A fitted model's guesses for possibly hypothetical materials (not simulated directly).

ML-hybrid DFT (HSE06) gives Al2 La3 O14 Sc3 Zn2 (No. 160) a predicted band gap Eg of 4.58 eV.

ML-DFT (r2SCAN) predicts that a neutral missing Ta atom in Ga1 O4 Ta1 (No. 141) (at the Ta-rich extreme) has a formation energy of 16.49 eV.

ML-r2SCAN on a learned potential's paths gives Zn diffusion via vacancies in Er1 Fe1 Zn2 (No. 5) (path: the easiest) a migration energy barrier of 0.62 eV.

ML-DFT (r2SCAN) gives Fe2 Ge1 Zr1 (No. 225) (T = 300 K) an isotopically pure lattice thermal conductivity of 21.8 W/mK.

ML-DFT (r2SCAN) gives the (010) surface of GdYO3 (Pnma) an E_surf of 1.36 J m⁻².

ML-DFT (r2SCAN) predicts that a (011) slab of C4 Mn1 Y3 (No. 71) has an E_surf of 1.63 J m⁻².

ML-DFT (r2SCAN) predicts that Ca2FeRu2Rh3B2 (C2/m) has an ωp of 2.69 eV.

ML-r2SCAN+rVV10 gives Au1 Mg1 Rb1 Te2 (No. 67) (temperature: 300) an isotope-pure κph at T = 300 K, averaged over directions (BTE, r2SCAN) of 0.45 W/mK.